Machine-learning estimates, not calculations

When the cubic Ba₃SnO(100)/SiO₂(001) (P4₁2₁2) interface is calculated with ML-r2SCAN+rVV10 (remark: this method failed a lab check: work of separation), the W_sep is 2.34 J m-2. We ran ML-r2SCAN+rVV10 on the bcc Li(110)/cubic Ba₃SnO(110) interface and found that its W_sep is 0.68 J m-2. We ran ML-r2SCAN+rVV10 on the tetragonal MoO₂(001)/cubic CoAl(111) interface and found that its W_sep is 2.85 J m-2. We ran ML-r2SCAN+rVV10 on the rhombohedral Ni₃Se₂(011̄2)/anti-bixbyite Mg₃P₂(110) interface (remark: this method failed a lab check: work of separation) and found that its W_sep is 1.28 J m-2. When the fluorite-type HgF₂(111)/trigonal SrSb₂O₆(112̄0) interface is calculated with ML-r2SCAN+rVV10, the W_sep is 1.82 J m-2. When the bcc K(111)/orthorhombic YSi(010) interface is calculated with ML-r2SCAN+rVV10, the W_sep is 0.5 J m-2. When the hexagonal V₂AlC(0001)/AlB2-type YSi₂(101̄1) interface is calculated with ML-r2SCAN+rVV10, the W_sep is 3.7 J m-2. When the monoclinic MgWO₄(110)/orthorhombic LaScO₃(001) interface is calculated with ML-r2SCAN+rVV10, the W_sep is 1.31 J m-2.